Machine-learning estimates, not calculations

Within estimated HSE06, the Si_Zr substitutional defect as a nearest neighbour of the Co_i defect in HfZrO4 (Pc) (an ordered alloy) (remark: shallow levels aren't counted) is found to have a position of the +3/+2 level above the VBM of 1.72 eV.